Machine-learning estimates, not calculations

Fm-3m Ca(111) on Fm-3m YSe(100)
functional: ML-r²SCAN+rVV10
interfacial work of separation: 0.83 J m-2

tetragonal SnF$_{4}$(001)/tetragonal Si$_{3}$Ge(210) [diamond structure (310)]
functional: ML-r²SCAN+rVV10
interfacial work of separation: 1.4 J m-2

hexagonal Ti(10$\bar{1}$1)/monoclinic NbSb$_{2}$(20$\bar{1}$)
functional: ML-r²SCAN+rVV10
interfacial work of separation: 3.1 J m-2

cubic VH$_{2}$(110)/trigonal Sb$_{2}$Te(0001)
functional: ML-r²SCAN+rVV10
interfacial work of separation: 0.86 J m-2

hexagonal Mg(10$\bar{1}$0)/rhombohedral NdAlO$_{3}$(10$\bar{1}$1)
functional: ML-r²SCAN+rVV10
remark: this method failed a lab check: work of separation
interfacial work of separation: 1.21 J m-2

tetragonal Cr$_{5}$B$_{3}$(001)/ZrSi2-type HfGe$_{2}$(001)
functional: ML-r²SCAN+rVV10
interfacial work of separation: 4.25 J m-2

orthorhombic V$_{2}$MoO$_{8}$(010)/kesterite Cu$_{2}$ZnSnS$_{4}$(100)
functional: ML-r²SCAN+rVV10
interfacial work of separation: 0.32 J m-2

tetragonal TiAlN$_{2}$(001) [rock salt (100)]/CrB-type TaB(010)
functional: ML-r²SCAN+rVV10
interfacial work of separation: 3.48 J m-2

bcc Cs(110)/cubic GeTe(110)
functional: ML-r²SCAN+rVV10
remark: this method failed a lab check: work of separation
interfacial work of separation: 0.74 J m-2

β-Mn-type Mo$_{3}$Al$_{2}$C(110)/cubic Rb$_{2}$PbCl$_{6}$(110)
functional: ML-r²SCAN+rVV10
remark: this method failed a lab check: work of separation
interfacial work of separation: 1.66 J m-2

hexagonal TaB$_{2}$(10$\bar{1}$1)/tetragonal Ca$_{4}$Sb$_{2}$O(001)
functional: ML-r²SCAN+rVV10
remark: this method failed a lab check: work of separation
interfacial work of separation: 1.12 J m-2

P4132 Ta3Al2C(100) on P63/m Nb3S4(10-10)
functional: ML-r²SCAN+rVV10
interfacial work of separation: 2.46 J m-2

C40 NbGe$_{2}$(0001)/cubic NaBr(100)
functional: ML-r²SCAN+rVV10
remark: this method failed a lab check: work of separation
interfacial work of separation: 0.67 J m-2

cubic LaRh$_{2}$(110)/pyrochlore La$_{2}$Zr$_{2}$O$_{7}$(110)
functional: ML-r²SCAN+rVV10
remark: this method failed a lab check: work of separation
interfacial work of separation: 1.26 J m-2

P6/mmm YB2(10-11) on R-3 In6WO12(0001)
functional: ML-r²SCAN+rVV10
remark: this method failed a lab check: work of separation
interfacial work of separation: 2.49 J m-2

Pb(111) coating on ReO$_{3}$(110)
functional: ML-r²SCAN+rVV10
remark: this method has passed no lab check, and failed one on pairs that react
interfacial work of separation: 0.52 J m-2

tetragonal CuAl$_{2}$(101)/rhombohedral RbTmS$_{2}$(10$\bar{1}$4)
functional: ML-r²SCAN+rVV10
remark: this method failed a lab check: work of separation
interfacial work of separation: 0.97 J m-2

orthorhombic perovskite NaMgF$_{3}$(001)/orthorhombic GdAlO$_{3}$(001)
functional: ML-r²SCAN+rVV10
interfacial work of separation: 2.39 J m-2

Ir(111) coating on NiSi(011)
functional: ML-r²SCAN+rVV10
remark: this method has passed no lab check, and failed one on pairs that react
interfacial work of separation: 4.19 J m-2

orthorhombic PtSi(100)/orthorhombic BeSiN$_{2}$(100)
functional: ML-r²SCAN+rVV10
remark: this method failed a lab check: work of separation
interfacial work of separation: 2.56 J m-2

CsCl-type NdZn(100)/monoclinic BiVO$_{4}$(010)
functional: ML-r²SCAN+rVV10
remark: this method failed a lab check: work of separation
interfacial work of separation: 2.7 J m-2

Fm-3m NdSe(100) on Fm-3m TbAs(100)
functional: ML-r²SCAN+rVV10
interfacial work of separation: 1.57 J m-2

cubic LaNi$_{2}$(111)/bcc W(100)
functional: ML-r²SCAN+rVV10
interfacial work of separation: 3.49 J m-2

P-421m BaTe3(100) on F-43m ZnSe(110)
functional: ML-r²SCAN+rVV10
interfacial work of separation: 0.29 J m-2